# Surrogate-model predictions for real and hypothetical materials

We ran ML-r²SCAN+rVV10 on the Mn2Au2Te(11-1) surface in C2/m and found that its surface formation energy is 0.78 J/m². When a-Ge24As5Te32S39 (at.%) is calculated with ML-r²SCAN+rVV10 (remark: a learned potential made the glass), the Young modulus is 17.9 GPa. When a-SiO2-GeO2 (molar ratio 93:7) is calculated with ML-r²SCAN+rVV10 (remark: a learned potential made the glass), the formation energy per atom (E_form) is -2.88 eV atom⁻¹. We ran ML-DFT-r2SCAN on Ba2AgO2I in Pnma and found that its ion-clamped dielectric constant (r²SCAN) is 4.10. When the La3YBi4(021) surface in Cmmm is calculated with ML-DFT-r2SCAN, the electron work function is 3.64 eV. We ran an ML model of a dielectric-dependent hybrid + spin-orbit coupling on the Ca0.5Sr0.5HfO3–LaLu0.5Al0.5O3 heterointerface on KTaO3(001) (remark: this method failed a lab check) and found that its conduction-band offset (second layer minus the first layer) is 0.74 eV. When the PdCrTe4(001) surface in P2/m is calculated with an ML model of the study of adsorption in HSE06+D4 (starting from r²SCAN+rVV10's structures), the HSE06-D4 adsorption energy of CO is -0.25 eV. We ran an ML model of the study of adsorption in HSE06+D4 (starting from r²SCAN+rVV10's structures) on the Cu3F2(10-10) surface in R32 and found that its HSE06-D4 adsorption energy of CO is -1.02 eV. When Rb3AlF6 in R-3 is calculated with ML-DFT-r2SCAN, the conduction-band effective mass is 0.52 m₀. We ran ML-DFT-r2SCAN on an amorphous SiO2/HfO2 stack with an oxide layer whose cations are 75% magnesium and 25% thallium (remark: a learned potential made the glass; this method failed a lab check; the HfO2 is largely crystalline) and found that its ΔVt is -0.613 V. When Os(0001) on SrF2(110) (fluorite structure) is calculated with ML-r²SCAN+rVV10 (remark: this method failed a lab check), the work of separation is 0.51 J/m². We ran ML-HSE06 + spin-orbit coupling on the In0.5Al0.0625Ga0.4375As–In0.625Ga0.375As0.0625P0.9375 heterointerface on InP(001) (remark: this method failed a lab check) and found that its valence-band offset (first layer minus the second layer) is 0.24 eV. When a-HfO2–Y2O3–Al2O3 (78 mol% HfO2, 14 mol% Y2O3, 7.9 mol% Al2O3) is calculated with ML-r²SCAN with HSE06's shift (remark: a learned potential made the glass; this method failed a lab check), the estimated Tauc gap is 5.56 eV. We ran ML-DFT-r2SCAN on DyFe2B6 in P3112 (remark: 4f levels left out) and found that its estimated energy band gap is 0.00 eV. We ran ML-r²SCAN+U on KMn3AlO8 in Cm and found that its estimated energy band gap is 2.09 eV. When the GaSb0.9375As0.0625–CdSe heterointerface on ZnTe(001) is calculated with ML-HSE06 + spin-orbit coupling (remark: this method failed a lab check), the valence-band offset (first layer minus the second layer) is 1.41 eV. We ran ML-DFT-r2SCAN on Cu8ZnCoTa6O24 in R3 and found that its estimated energy band gap is 0.05 eV. When a-HfO2–SiO2–ZrO2–Al2O3 (61.2 mol% HfO2, 29.6 mol% SiO2, 7.1 mol% ZrO2, 2 mol% Al2O3) is calculated with ML-r²SCAN+rVV10 (remark: a learned potential made the glass), the Young modulus is 117 GPa. When the KMo5Si3(041) surface in Cmcm is calculated with ML-DFT-PBEsol, the surface formation energy is 1.53 J/m². We ran ML-DFT-r2SCAN on Sn3ZrO8 in I-42m and found that its shear modulus of elasticity is 62 GPa. We ran ML-r²SCAN+rVV10 on Na2LiCd2AgBr8 in P-1 (at 300 K) and found that its lattice thermal conductivity κ_pure of isotopically pure material is 0.40 W/(m·K). We ran ML-r²SCAN and HSE06 on Zn2AlBi3S8 in R-3m and found that its static dielectric constant κ is 27.7. We ran ML-DFT-r2SCAN on Rb3VO4 in Imm2 and found that its static dielectric constant κ is 6.8. We ran ML-HSE06 + spin-orbit coupling on the MgTe0.9375S0.0625–CdTe heterointerface on CdTe(110) (remark: this method failed a lab check) and found that its conduction-band offset (second layer minus the first layer) is -0.82 eV.